ML estimates

Calculations on Pd₄Ga [Cmmm] with ML-r2SCAN meta-GGA yield a unscreened plasma energy of free electrons of 5.24 eV.
With ML-r2SCAN meta-GGA, we obtain for Zr2Ta2Ru [I4/mmm] a states at Fermi level with spin-orbit coupling of 0.99 per eV per atom.
With ML-r2SCAN meta-GGA, we obtain for ZrAgPd2 [P4/mmm] a states at Fermi level of 0.430 per eV per atom.
With ML-r²SCAN+rVV10 with HSE06 band edges, we obtain for orthorhombic TlF(100) on an orthorhombic Sc₂Se₃(001) substrate a conduction offset (film less substrate) of 0.63 eV.
With ML-r2SCAN meta-GGA, we obtain for Y₃Te₅ON₉ [Pbcm] a distance to the next conduction band of 0.01 eV.
With ML-r2SCAN meta-GGA, we obtain for AgFe₂RuO₈ [Cmmm] a cohesive energy with spin-orbit coupling of 4.43 eV/atom.
With ML-r²SCAN+rVV10, we obtain for Co(0001) on HfO2(110) (polar orthorhombic hafnia structure) (remark: this method failed a lab check) a work of adhesion (at most twice the metal's surface energy) of 1.71 J/m².
With ML-r2SCAN meta-GGA, we obtain for Ni₂Sb₃As [Pm] a size of the spin polarisation at Fermi level of 3.8 %.
Calculations on Ga3Zn5 [Cmmm] with ML-r2SCAN meta-GGA yield a bulk over shear modulus of 5.46.
Calculations on amorphous Y₂O₃–La₂O₃–Al₂O₃ (46 mol% Y₂O₃, 36 mol% La₂O₃, 18 mol% Al₂O₃) with ML-r²SCAN with HSE06's shift (remark: a learned potential made the glass; this method failed a lab check) yield a refractive index at 633 nm of 1.976.
With ML-r²SCAN+rVV10, we obtain for SnMo₂O₇ [Pnna] a volume of 13.0 Å³/atom.
Calculations on La₃Cu₄Zn₄ [I4/mmm] with ML-r2SCAN meta-GGA yield an absorption of a small sphere in water (400 to 700 nm) of 22.3 μm²/μm³.